{"formula": "GaSnTaO6", "sg": "#182", "case": "interstitial tin", "xc": "ML-DD-RSH-CAM", "remark": "further charges may be stable", "E(+1/0) - E_VBM [eV]": 4.95}
{"formula": "SiS2", "sg": "#14", "case": "fluorine on the sulfur site", "xc": "ML-r²SCAN with HSE06 band edges", "remark": "further charges may be stable", "E(+1/0) - E_VBM [eV]": 1.99}